Estimated by a model fitted to DFT

Q: What does estimated HSE06 give for a complex of strontium in place of one tin atom and an extra, interstitial nitrogen atom in litharge-type SnO?
A: The pair binding energy for a Fermi level at the conduction band's bottom is 0.28 eV.